Machine-learning estimates, not calculations

zinc-blende indium phosphide, Ag substituting for In adjacent to Mg substituting for In / ML-DFT-HSE06 / complex binding energy for Fermi energy at the valence band edge (energy cost of separating the pair) 0.24 eV
c-boron nitride, Ca substituting for B adjacent to H at an interstitial site / surrogate DFT-HSE06 / complex binding energy for Ca_{B}′ + H_{i}′ → (Ca_{B}-H_{i})′′ (energy cost of separating the pair) -0.05 eV
wurtzite aluminum nitride, As substituting for N adjacent to Si substituting for Al / ML-predicted DFT-HSE06 / complex binding energy for neutral defects (energy cost of separating the pair) 0.48 eV
baddeleyite-type hafnium oxide, O vacancy defect adjacent to a Hf self-interstitial / surrogate DFT-HSE06 / complex binding energy for neutral defects (energy cost of separating the pair) 2.12 eV
wurtzite zinc oxide, Ag substituting for Zn adjacent to a Zn vacancy defect / ML-estimated DFT-HSE06 / complex binding energy for Ag_{Zn}^{×} + Vac_{Zn}^{×} → (Ag_{Zn}-Vac_{Zn})^{×} (energy cost of separating the pair) 0.8 eV
rhombohedral LaAlO3 (R-3c), C on O's site next to Mn on La's site / estimated DFT-HSE06 / complex binding energy for C_{O}^{••••••} + Mn_{La}^{×} → (C_{O}-Mn_{La})^{••••••} (energy cost of separating the pair) 1.55 eV
alpha-Al2O3 (R-3c), La on Al's site next to Li on Al's site / estimated DFT-HSE06 / complex binding energy for neutral defects (energy cost of separating the pair) 1.46 eV
beta-Ga2O3 (C2/m), F on O's site next to Zr on Ga's site / ML-DFT-HSE06 / complex binding energy for Fermi energy at mid-gap (energy cost of separating the pair) -0.62 eV
hexagonal germanium dioxide, Ge vacancy defect adjacent to a Ge vacancy defect / ML-estimated DFT-HSE06 / complex binding energy for Vac_{Ge}′ + Vac_{Ge}^{×} → (Vac_{Ge}-Vac_{Ge})′ (energy cost of separating the pair) 2.45 eV
wurtzite gallium nitride (P6_3mc), Hf substituting for Ga adjacent to Mn substituting for Ga / ML-predicted DFT-HSE06 / complex binding energy for Hf_{Ga}^{•} + Mn_{Ga}^{•} → (Hf_{Ga}-Mn_{Ga})^{••} (energy cost of separating the pair) -0.23 eV
monoclinic zirconia, Li substituting for Zr adjacent to Si substituting for Zr / estimated DFT-HSE06 / complex binding energy for Li_{Zr}^{×} + Si_{Zr}^{×} → (Li_{Zr}-Si_{Zr})^{×} (energy cost of separating the pair) 1.12 eV
4H-silicon carbide (P6_3mc), C self-interstitial adjacent to Na at an interstitial site / surrogate DFT-HSE06 / complex binding energy for C_{i}′ + Na_{i}^{•} → (C_{i}-Na_{i})^{×} (energy cost of separating the pair) 1.39 eV
rutile tin dioxide, La substituting for Sn adjacent to Li at an interstitial site / ML-DFT-HSE06 / complex binding energy for La_{Sn}^{×} + Li_{i}^{•} → (La_{Sn}-Li_{i})^{•} (energy cost of separating the pair) 0.33 eV
A-lanthanum oxide, As substituting for O adjacent to an O self-interstitial / ML-predicted DFT-HSE06 / complex binding energy for neutral defects (energy cost of separating the pair) 1.95 eV
bixbyite indium oxide, Mn substituting for In adjacent to Sb substituting for In / surrogate DFT-HSE06 / complex binding energy for neutral defects (energy cost of separating the pair) 0.16 eV
C (Fd-3m), B on C's site next to Si on C's site / ML-predicted DFT-HSE06 / complex binding energy for Fermi energy at the conduction band edge (energy cost of separating the pair) -1.37 eV